Crystal	Space group	Case	Theory	Remark	Result
triclinic Ac$_{3}$La$_{13}$O$_{24}$	P$\bar{1}$	-	ML-r²SCAN and HSE06	-	low-frequency dielectric constant 19.2
Sr2PaN3	Cmcm	-	ML-r²SCAN	-	E$_{form}$ -1.44 eV/atom
C15 PrMg$_{2}$(111) on tetragonal Mo$_{5}$Si$_{3}$(100), coincidence cell 4	-	-	ML-r²SCAN+rVV10	this method failed a lab check	interface separation energy 2.91 J/m²
NbN(100)/ML MoSSe (S side down)	-	-	ML-r²SCAN+rVV10	-	unrelaxed work of adhesion 1.33 J/m²
Mg2GeO4	Pnma	-	ML-HSE06	-	high-frequency dielectric constant 2.91
monoclinic Al$_{2}$Rh$_{3}$(1 1 0) surface	C2/m	-	ML-r²SCAN	-	vacuum work function 4.58 eV
orthorhombic KSnPS$_{4}$(1 1 0) surface	Pna2$_{1}$	from the bulk band edges	ML-HSE06	-	ionization potential 5.38 eV
monoclinic Ti$_{5}$Zr	C2/m	-	ML-r²SCAN	-	E$_{form}$ 0.06 eV/atom
tetragonal Nb$_{4}$WGe$_{3}$	I4/mcm	-	ML-r²SCAN	-	ħω_p 3.02 eV
amorphous silicon yttrium boron oxide (Si$_{0.45}$Y$_{0.37}$B$_{0.18}$O$_{1.725}$)	-	-	ML-r²SCAN with HSE06's shift	a learned potential made the glass; this method failed a lab check	estimated optical band gap E$_{g}$ from the Tauc plot 6.48 eV
VTe$_{2}$/ML PdSe$_{2}$	-	-	ML-r²SCAN+rVV10 with HSE06 band edges	this method failed a lab check	φ$_{Bn}$ 1.18 eV
triclinic LiMgBe$_{6}$Si$_{3}$As$_{13}$Pb$_{3}$	P$\bar{1}$	Al$_{Pb}$ defect	ML-HSE06	further charges may be stable	(0/-1) acceptor level above the valence band 0.16 eV